Properties predicted by machine learning for known or invented materials:

CuGa2 on SiGe(110) / ML-DFT-r2SCAN / interface energy per unit area 0.76 J m-2
Y8Bi8Se21S3 (P-1) / ML-r²SCAN and r²SCAN+rVV10 / clamped-ion dielectric permittivity ε(∞) 10.1
Ac2TeS4 (No. 55) / ML-DFT-r2SCAN / isotopically pure average lattice thermal conductivity at room temperature (r2SCAN, BTE) 2.19 W/m-K
Ta2Se contact to ML phosphorene / ML-r²SCAN+rVV10 / unrelaxed work of separation W_sep 0.35 J m-2